Rough figures, taken from calculations and perturbed at random

Within approximate HSE06, La on Zr's site next to Y on Zr's site in ZrSiO4 [I41/amd] is found to have an E_bind (neutral defects, > 0 is attractive) of 0.28 eV.